* cesium magnesium phosphide (CsMg4P3) (space group P4/mmm): ML-r2SCAN meta-GGA distance to the next valence band 0.023 eV
* manganese molybdenum tungsten selenide (Mn3Mo4WSe16) (space group Pmm2): ML-r2SCAN meta-GGA distance to the next valence band 0.134 eV
* Au3Si4P4H (space group R3m): ML-r2SCAN meta-GGA distance to the next valence band 0.045 eV
* Na2Zr(OH)6 (space group P21/c): ML-r2SCAN meta-GGA distance to the next valence band 0.001 eV
* AgInTeSe (space group I212121): ML-r2SCAN+rVV10 distance to the next valence band 0.009 eV
* Sr2LuSbS6 (space group R-3): ML-r2SCAN meta-GGA distance to the next valence band 0.088 eV
* rubidium strontium tantalum oxide (RbSr2Ta3O10) (space group P4/mmm): ML-r2SCAN meta-GGA distance to the next valence band 0.001 eV
* strontium gold fluoride (SrAu2F8) (space group I422): ML-r2SCAN meta-GGA distance to the next valence band 0.003 eV
* potassium barium cadmium telluride (K2BaCd2Te4) (space group C2/m): ML-r2SCAN+rVV10 distance to the next valence band 0.184 eV
* BaCaTe2 (space group P4/mmm): ML-r2SCAN+rVV10 distance to the next valence band 0.000 eV
* Tl2UTe2O8 (space group P-1): ML-r2SCAN meta-GGA distance to the next valence band 0.196 eV
* SrPt(BO3)2 (space group R-3): ML-r2SCAN meta-GGA distance to the next valence band 0.268 eV
* Pa2SeSI2O2 (space group P21212): ML-r2SCAN+rVV10 distance to the next valence band 0.001 eV
* Ca10Te6PbS3O2 (space group R-3): ML-r2SCAN+rVV10 distance to the next valence band 0.167 eV
* Rb6Tl6I5Br5Cl2 (space group C2/m): ML-r2SCAN+rVV10 distance to the next valence band 0.063 eV
* C18H6F18N2 (space group P-1): ML-r2SCAN+rVV10 distance to the next valence band 0.230 eV
* aluminum fluoride (Al8F25) (space group P-42m): ML-r2SCAN meta-GGA distance to the next valence band 0.005 eV
* lanthanum silver gallium sulfide (LaAg2GaS4) (space group P1): ML-r2SCAN meta-GGA distance to the next valence band 1.137 eV
* beryllium arsenide (BeAs2) (space group R3m): ML-r2SCAN+rVV10 distance to the next valence band 0.003 eV
* K2Rb2PdPtSe4 (space group I4/mmm): ML-r2SCAN+rVV10 distance to the next valence band 0.040 eV
* Cd10H8O8Zn (space group C2/c): ML-r2SCAN+rVV10 distance to the next valence band 0.011 eV
* C20H18N2O8 (space group P-1): ML-r2SCAN+rVV10 distance to the next valence band 0.095 eV
* C26H38Si2N4 (space group P42/nnm): ML-r2SCAN+rVV10 distance to the next valence band 0.038 eV
* sodium beryllium nitride (Na4BeN2) (space group R-3m): ML-r2SCAN meta-GGA distance to the next valence band 0.010 eV